| compound | space group | system | method | remark | defect formation enthalpy with the Fermi energy at midgap [eV] |
|---|---|---|---|---|---|
| orthorhombic BeHgSe₂ | #33 | Cl-on-Se substitution, Δμ at the growth limit of lowest defect ΔH_f | ML-r²SCAN+rVV10 with HSE06 band edges | further charges may be stable | 0.55 |
| cubic ordered Ga₀.₂₅Al₀.₇₅As | #215 | H in an interstitial position, Δμ at the growth limit of lowest defect ΔH_f | ML-r²SCAN with HSE06 band edges | further charges may be stable | 2.05 |
| monoclinic titanium trisulfide (TiS₃) | #11 | P-on-S substitution, Δμ at the growth limit of lowest defect ΔH_f | ML-r²SCAN+rVV10 with HSE06 band edges | further charges may be stable | 2.01 |
| triclinic Os₂P₅Pt₆S₁₄ | #2 | S-site vacancy, Δμ at the growth limit of lowest defect ΔH_f | ML-r²SCAN with HSE06 band edges | further charges may be stable | 2.01 |